Estimates from a network trained on simulations for possibly hypothetical materials

We ran ML-r2SCAN with HSE06 band edges on a Pt substitutional on Al in Al<sub>4</sub>C<sub>2</sub>SeS in I-4, tetragonal (remark: further charges may be stable) and found that its trap level E<sub>t</sub> − E<sub>v</sub> (+1/0) is 0.98 eV.
When LiBaTe<sub>2</sub> in P4/nmm, tetragonal is calculated with ML-r2SCAN+rVV10, the shear modulus is 17.4 GPa.
When FrCs<sub>2</sub>RbSm<sub>4</sub>S<sub>8</sub> in P-1, triclinic is calculated with ML-r2SCAN (remark: without LO-TO splitting), the ω<sub>max</sub>(Γ) is 290 1/cm.
We ran ML-r2SCAN+rVV10 on Ge7SiO16 in Cmmm and found that its shear modulus is 160 GPa.